Estimates from a network trained on simulations for known or invented materials.

## interface of LaLuO3 with AgNbO3 grown on LaLuO3(001)
an ML model of a dielectric-dependent hybrid+SOC results
remark: this method failed a lab check
valence band offset Ev(LaLuO3) − Ev(AgNbO3): -0.51 eV

## interface of LaGaO3 with Ca0.5Pb0.5Sn0.25Ti0.75O3 grown on K0.5Ag0.5Ta0.75Sb0.25O3(001)
an ML model of a dielectric-dependent hybrid+SOC results
remark: this method failed a lab check
valence band offset Ev(LaGaO3) − Ev(Ca0.5Pb0.5Sn0.25Ti0.75O3): -1.14 eV

## interface of β-Ga1.75In0.25O3 with β-Ga1.25Al0.75O3 grown on β-Al0.75Ga1.25O3(001)
an ML model of a dielectric-dependent hybrid+SOC results
remark: this method failed a lab check
valence band offset Ev(β-In0.25Ga1.75O3) − Ev(β-Al0.75Ga1.25O3): 0.11 eV

## interface of NaTaO3 with SrSn0.5Hf0.5O3 grown on Sr0.5Pb0.5Zr0.25Ti0.75O3(001)
an ML model of a dielectric-dependent hybrid+SOC results
remark: this method failed a lab check
valence band offset Ev(NaTaO3) − Ev(SrHf0.5Sn0.5O3): 0.50 eV